Calculated results with some random noise added

approximate DFT-HSE06 run on alpha-quartz SiO2 (P3_221), C-vacancy pair (C_{Si}–V_{Si}) (remark: C_Si–v_Si(0) may not be converged; the host may rearrange around C_Si–v_Si(-1); C_Si–v_Si can rearrange into a lower defect) finished: (0/-1) defect level below the bottom of the conduction band = 3.84 eV
approximate DFT-HSE06 run on θ-Al2O3 (C2/m), vacancy-H pair (V_{O}–H_{i}) (remark: the atom fills the vacancy) finished: (+3/+1) defect level below the bottom of the conduction band = 4.4 eV
approximate DFT-HSE06 run on wurtzite GaN (P6_3mc), B-Li pair (B_{Ga}–Li_{Ga}) (remark: the host may rearrange around B_Ga–Li_Ga(+2); the host may rearrange around B_Ga–Li_Ga(+1)) finished: (+2/+1) defect level below the bottom of the conduction band = 2.95 eV
approximate DFT-HSE06 run on beta-Ga2O3 (C2/m), Al on Ga's site next to N on O's site (remark: Al_Ga–N_O(+5) may not be converged; Al_Ga–N_O(+4) has rearranged away from the named sites; the host may rearrange around Al_Ga–N_O(+4); the host may rearrange around Al_Ga–N_O(+5)) finished: (+5/+4) defect level below the bottom of the conduction band = 3.93 eV
approximate DFT-HSE06 run on ordered Hf0.5Zr0.5O2 (Pc), H-H pair (H_{i}–H_{i}), an ordered alloy finished: (0/-2) defect level below the bottom of the conduction band = 1.96 eV
approximate DFT-HSE06 run on zircon-type HfSiO4, P-vacancy pair (P_{Si}–V_{Si}) (remark: P_Si–v_Si(+1) can rearrange into a lower defect; P_Si–v_Si can rearrange into a lower defect) finished: (+1/0) defect level below the bottom of the conduction band = 4.71 eV
approximate DFT-HSE06 run on 2H-WS2 (P6_3/mmc), Mo-vacancy pair (Mo_{W}–V_{W}) finished: (-1/-2) defect level below the bottom of the conduction band = 1.15 eV
approximate DFT-HSE06 run on wurtzite AlN, Hf-Zr pair (Hf_{Al}–Zr_{Al}) finished: (0/-1) defect level below the bottom of the conduction band = 0.59 eV